At the ML-r²SCAN+rVV10 with HSE06 band edges level, TiAl(101) on Si₃N₄(101̄0) (β-silicon nitride type) shows an electron barrier of 3.07 eV.

According to ML-r²SCAN+rVV10 with HSE06 band edges, TiAl(101) on In₂O₃(112̄0) (corundum type) has an electron barrier of -0.74 eV.

According to ML-r²SCAN+rVV10 with HSE06 band edges, Na(110) on Sr-ended SrZrO3(101) (orthorhombic perovskite structure) has an electron barrier of 1.32 eV.

At the ML-r²SCAN+rVV10 with HSE06 band edges level, Co(0001) on fluorite-type ThO₂(111) shows an electron barrier of 2.36 eV.

According to ML-r²SCAN+rVV10 with HSE06 band edges, In(101) on Sn-terminated orthorhombic perovskite-type CaSnO₃(010) has an electron barrier of 1.01 eV.

At the ML-r²SCAN+rVV10 with HSE06 band edges level, Mg(0001) on In₂O₃(0001) (corundum type) shows an electron barrier of -0.74 eV.

At the ML-r²SCAN+rVV10 with HSE06 band edges level, TiAl(101) on orthorhombic perovskite-type CaZrO₃(001) shows an electron barrier of 1.02 eV.

According to ML-r²SCAN+rVV10 with HSE06 band edges, Mo(110) on orthorhombic perovskite-type SrHfO₃(001) has an electron barrier of 1.44 eV.

According to ML-r²SCAN+rVV10 with HSE06 band edges, Ir(111) on fluorite-type PbF₂(111) has an electron barrier of 2.92 eV.

According to ML-r²SCAN+rVV10 with HSE06 band edges, Fe(110) on wolframite-type InTaO₄(010) has an electron barrier of 1.44 eV.

At the ML-r²SCAN+rVV10 with HSE06 band edges level, Ir(111) on rock salt-type LiF(110) shows an electron barrier of 6.54 eV.

At the ML-r²SCAN+rVV10 with HSE06 band edges level, Pt3Sn(111) on HfO2(−111) (baddeleyite structure) shows an electron barrier of 2.50 eV.